Estimates for ideal, clean interfaces

[estimated r²SCAN+rVV10] tetragonal VNi3(112) on a β′-TaRu(110) substrate: work of separation per unit area = 5.33 J m⁻²
[estimated r²SCAN+rVV10] CsCl-type NdCd(110) on a cubic ZrN(100) substrate: work of separation per unit area = 1.78 J m⁻²
[estimated r²SCAN+rVV10] cubic Ni3Ge(100) on a cubic C(110) substrate (remark: this method failed a lab check: work of separation): work of separation per unit area = 5.25 J m⁻²
[estimated r²SCAN+rVV10] tetragonal SrNb4O6(001) on a hexagonal WC(10-10) substrate: work of separation per unit area = 2.93 J m⁻²
[estimated r²SCAN+rVV10] Cr(110) bonded to TiAl-terminated Ti3AlN(001) (antiperovskite type) (remark: this method has passed no lab check, and failed one on pairs that react): interface separation energy = 3.27 J m⁻²
[estimated r²SCAN+rVV10] α-CdP2(100) on a rhombohedral Ba2BiSbO6(11-20) substrate: work of separation per unit area = 0.77 J m⁻²
[estimated r²SCAN+rVV10] hexagonal NiAs(10-11) on a cubic LuPd(100) substrate: work of separation per unit area = 3.65 J m⁻²
[estimated r²SCAN+rVV10] B27-TiB(210) on a tetragonal Cs2HgO2(001) substrate (remark: this method failed a lab check: work of separation): work of separation per unit area = 1.25 J m⁻²
[estimated r²SCAN+rVV10] tetragonal NbPd3(001) on a cubic TaC(100) substrate: work of separation per unit area = 3.31 J m⁻²
[estimated r²SCAN+rVV10] bcc Nb(110) on a trigonal Li2ZrF6(10-10) substrate (remark: this method failed a lab check: work of separation): work of separation per unit area = 0.38 J m⁻²
[estimated r²SCAN+rVV10] Im-3m Cs(100) on Pm-3m BaZrO3(100) (remark: this method failed a lab check: work of separation): work of separation per unit area = 0.53 J m⁻²
[estimated r²SCAN+rVV10] Sr(001) bonded to C(0001) (graphite structure) (remark: this method failed its lab check): interface separation energy = 0.68 J m⁻²
[estimated r²SCAN+rVV10] cubic LaH2(111) on a hexagonal Ti(10-11) substrate: work of separation per unit area = 2.16 J m⁻²
[estimated r²SCAN+rVV10] Pd(111) bonded to Ti-terminated Ti2SC(0001) (211 MAX type) (remark: this method has passed no lab check, and failed one on pairs that react): interface separation energy = 5.46 J m⁻²
[estimated r²SCAN+rVV10] Pt(001) bonded to N-terminated Ta2N(11−21) (ε-Fe2N type) (remark: this method has passed no lab check, and failed one on pairs that react): interface separation energy = 3.3 J m⁻²
[estimated r²SCAN+rVV10] orthorhombic Pt2Ge3(100) on an enargite-type Cu3PSe4(110) substrate (remark: this method failed a lab check: work of separation): work of separation per unit area = 1.11 J m⁻²
[estimated r²SCAN+rVV10] B2 TiTc(110) on a cubic HoTe(100) substrate: work of separation per unit area = 2.26 J m⁻²
[estimated r²SCAN+rVV10] cubic HfN(100) on a CrB-type NiB(010) substrate: work of separation per unit area = 2.5 J m⁻²
[estimated r²SCAN+rVV10] hcp Er(10-10) on a trigonal Rb2PtC2(10-10) substrate (remark: this method failed a lab check: work of separation): work of separation per unit area = 0.74 J m⁻²
[estimated r²SCAN+rVV10] rhombohedral YI3(0001) on an orthorhombic Ag2GeS3(010) substrate: work of separation per unit area = 0.23 J m⁻²
[estimated r²SCAN+rVV10] Fm-3m ThN(111) on Pm-3m Pd3Sn(111): work of separation per unit area = 3.63 J m⁻²
[estimated r²SCAN+rVV10] P-3m1 SiTe2(0001) on R-3m AgInO2(01-12) (remark: this method failed a lab check: work of separation): work of separation per unit area = 0.53 J m⁻²
[estimated r²SCAN+rVV10] tetragonal NbPd3(112) on a cubic LaRu2(111) substrate: work of separation per unit area = 3.08 J m⁻²
[estimated r²SCAN+rVV10] P63/mmc Hf3Al3C5(0001) on P63/mmc V2AlC(10-10): work of separation per unit area = 1.81 J m⁻²
[estimated r²SCAN+rVV10] orthorhombic ZrSi(001) on an orthorhombic BaBr2(100) substrate (remark: this method failed a lab check: work of separation): work of separation per unit area = 0.8 J m⁻²
[estimated r²SCAN+rVV10] orthorhombic ScGe2(010) on a cubic La(110) substrate: work of separation per unit area = 2.82 J m⁻²
[estimated r²SCAN+rVV10] cubic YIr2(100) on a rhombohedral LaCuO3(11-20) substrate: work of separation per unit area = 3.75 J m⁻²
[estimated r²SCAN+rVV10] Pm-3m HoMg(100) on F-43m InP(100) (remark: this method failed a lab check: work of separation): work of separation per unit area = 3.18 J m⁻²
[estimated r²SCAN+rVV10] tetragonal Pd4Se(110) on an orthorhombic Ir2Si(001) substrate: work of separation per unit area = 3.52 J m⁻²
[estimated r²SCAN+rVV10] orthorhombic Nb2B3(010) on a tetragonal WSi2(101) substrate: work of separation per unit area = 4.36 J m⁻²
[estimated r²SCAN+rVV10] D8m V5Si3(100) on a cubic CaSe(100) substrate (remark: this method failed a lab check: work of separation): work of separation per unit area = 1.42 J m⁻²
[estimated r²SCAN+rVV10] cubic SrTl(111) on a cubic C(111) substrate (remark: this method failed a lab check: work of separation): work of separation per unit area = 2.36 J m⁻²